Learned estimates of DFT results for possibly hypothetical materials.

ML-DFT-r2SCAN run on C6H6I2N2O(122) surface (P-1, triclinic), from the bulk band edges finished: ionization potential (IP) = 5.65 eV
ML-DFT-HSE06 run on MnFeSi2O6(010) surface (C2/c, monoclinic), from the bulk band edges finished: ionization potential (IP) = 6.14 eV
ML-r²SCAN+U run on RhF3 (R-3c), (12-32) surface, from the bulk band edges finished: ionization potential (IP) = 7.74 eV
ML-DFT-HSE06 run on CoGa(BO3)2 (R-3), (01-12) surface, from the bulk band edges finished: ionization potential (IP) = 9.48 eV
ML-DFT-HSE06 run on Bi3O4I (Pna21), (100) surface, from the bulk band edges finished: ionization potential (IP) = 6.54 eV
ML-DFT-r2SCAN run on HgInAlS4 (Cmcm), (001) surface, from the bulk band edges finished: ionization potential (IP) = 6.12 eV
ML-DFT-r2SCAN run on ZnV2O6 (C2/m), (110) surface, from the bulk band edges finished: ionization potential (IP) = 8.25 eV
ML-r²SCAN+rVV10 run on FrRb2Ag3As2 (R-3m), (0001) surface, from the bulk band edges finished: ionization potential (IP) = 2.45 eV